Properties predicted by machine learning for possibly hypothetical materials (not calculations).

| Formula | Symmetry | Method | Result |
|---|---|---|---|
| SrCo2(PO4)2 | No. 2 | ML-HSE06 | predicted band gap 4.76 eV |
| BiAlSCl4 | No. 75 | ML-r2SCAN+rVV10 | me* 1.32 m₀ |